Estimated by a model fitted to DFT

m-HfO2, defect pair of a molybdenum-for-hafnium substitution and an arsenic-for-hafnium substitution / ML-estimated HSE (remark: shallow levels aren't counted) / transition level above valence band (-2/-3) 4.76 eV
tetragonal zirconium oxide (ZrO2) (space group P42/nmc), migration of the titanium interstitial, tetragonal, q = +4 / ML-estimated r²SCAN / migration barrier 2.51 eV